A fitted model's guesses (not first-principles results).

Crystal  Symmetry  Theory  Result
AgMn₂GaF₈  Cmmm, no. 65  ML-r²SCAN+U  hole mass 5.3 m_e
TeSO4  Cc  ML-HSE06  static permittivity 16.1